Values estimated by a neural network for possibly hypothetical materials (not first-principles results):

crystal; method; remark; density [g/cm³]
melt-quenched amorphous Ga–Ge–As–Se (8 at.% Ga, 31 at.% Ge, 4 at.% As and 57 at.% Se); ML-r2SCAN+rVV10; a learned potential made the glass; 4.57
amorphous Mo67Ni21Zr12; ML-r2SCAN meta-GGA; a learned potential made the glass; 9.33
amorphous Co46Al30La24 oxide; ML-r2SCAN+rVV10; a learned potential made the glass; 5.13
melt-quenched amorphous SiBAlON (28.8 at.% Si, 4.3 at.% B, 2.5 at.% Al, 58 at.% O and 6.4 at.% N); ML-r2SCAN+rVV10; a learned potential made the glass; 2.27
melt-quenched amorphous magnesium germanium lanthanum silicon oxide (Ge/(Mg+Ge+La+Si) = 0.12, La/(Mg+Ge+La+Si) = 0.12, Si/(Mg+Ge+La+Si) = 0.07); ML-r2SCAN+rVV10; a learned potential made the glass; 3.84
amorphous In63Si17P14Ti6 oxide; ML-r2SCAN+rVV10; a learned potential made the glass; 5.32
a-Fe–Zr–Hf–Ba (66 at.% Fe, 29 at.% Zr, 3 at.% Hf and 2 at.% Ba); ML-r2SCAN meta-GGA; a learned potential made the glass; 7.44
melt-quenched amorphous Ge–Te–Se (22 at.% Ge, 24 at.% Te and 54 at.% Se); ML-r2SCAN+rVV10; a learned potential made the glass; 4.57
melt-quenched amorphous silicon zinc calcium tungsten oxide (Zn/(Si+Zn+Ca+W) = 0.22, Ca/(Si+Zn+Ca+W) = 0.19, W/(Si+Zn+Ca+W) = 0.1); ML-r2SCAN+rVV10; a learned potential made the glass; 3.59
a-Zr–Ta–Si–P (76 at.% Zr, 4 at.% Ta, 10 at.% Si and 10 at.% P); ML-r2SCAN meta-GGA; a learned potential made the glass; 6.54
a-W–Mo–B (70 at.% W, 14 at.% Mo and 16 at.% B); ML-r2SCAN meta-GGA; a learned potential made the glass; 16.20
melt-quenched amorphous Si–Te–Se (40 at.% Si, 33 at.% Te and 27 at.% Se); ML-r2SCAN+rVV10; a learned potential made the glass; 3.78
melt-quenched amorphous Ge–Sb–Te–Se (53 at.% Ge, 12 at.% Sb, 22 at.% Te and 13 at.% Se); ML-r2SCAN+rVV10; a learned potential made the glass; 5.38
melt-quenched amorphous Ge–Si–Sb–Te (13 at.% Ge, 17 at.% Si, 18 at.% Sb and 52 at.% Te); ML-r2SCAN+rVV10; a learned potential made the glass; 5.10
melt-quenched amorphous As–Se–S (24 at.% As, 43 at.% Se and 33 at.% S); ML-r2SCAN+rVV10; a learned potential made the glass; 3.63
amorphous Si17Nb12Se71; ML-r2SCAN+rVV10; a learned potential made the glass; 3.88
melt-quenched amorphous AlTiBON (22.2 at.% Al, 9.3 at.% Ti, 8.9 at.% B, 49 at.% O and 10.7 at.% N); ML-r2SCAN+rVV10; a learned potential made the glass; 3.14
melt-quenched amorphous Ti–Sb–Te (31 at.% Ti, 18 at.% Sb and 51 at.% Te); ML-r2SCAN+rVV10; a learned potential made the glass; 5.47
melt-quenched amorphous Ge–Te–Se (16 at.% Ge, 58 at.% Te and 26 at.% Se); ML-r2SCAN+rVV10; a learned potential made the glass; 5.14
melt-quenched amorphous lead yttrium silicon oxide (Y/(Pb+Y+Si) = 0.32, Si/(Pb+Y+Si) = 0.23); ML-r2SCAN+rVV10; a learned potential made the glass; 6.31
melt-quenched amorphous aluminum tin oxide (Sn/(Al+Sn) = 0.48); ML-r2SCAN+rVV10; a learned potential made the glass; 5.15
amorphous Zn43Ga24Si19Al14 oxide; ML-r2SCAN+rVV10; a learned potential made the glass; 4.33
amorphous Ir46Fe28La26 oxide; ML-r2SCAN+rVV10; a learned potential made the glass; 7.45
amorphous In57S43; ML-r2SCAN+rVV10; a learned potential made the glass; 5.35